Machine-learning estimates, not calculations

Compound; Symmetry; System; Theory; Result
monoclinic HfO2; P21/c; As_Hf-Ta_Hf pair; ML-estimated HSE06; charge-conserving binding energy for As_Hf(-3) + Ta_Hf(0) → As_Hf–Ta_Hf(-3) 0.36 eV
wurtzite GaN; -; P substituting for N beside a Cu_Ga substitution; ML-estimated HSE06; neutral binding energy 1.33 eV